Learned estimates of DFT results for real and hypothetical materials (not first-principles results):

Formula; Space group; Theory; Result
Y₄Sc₃S₈; I4/mmm, no. 139; ML-r2SCAN meta-GGA; estimated band gap 0.00 eV
Hg₃ZnSe₄; I4̄2m, no. 121; ML-r2SCAN meta-GGA; shear modulus 16.6 GPa
Mg7Zn14In4Hg7Te31S; I-42m; ML-r²SCAN and HSE06; static dielectric constant 11.7
rhodium(111) bonded to lead tungstate (001); -; ML-r²SCAN+rVV10 with HSE06 band edges; electron barrier 1.84 eV